Surrogate-model predictions

{"formula": "CuPd(110) on Co-ended CoSi(111) (FeSi structure)", "xc": "ML-r2SCAN+rVV10", "remark": "this method has passed no lab check, and failed one on pairs that react", "work of separation [J/m²]": 3.4}
{"formula": "Ni₃B(001) deposited on BeO(101̄0)", "xc": "ML-r2SCAN+rVV10", "remark": "this method failed a lab check: work of separation", "work of separation [J/m²]": 1.22}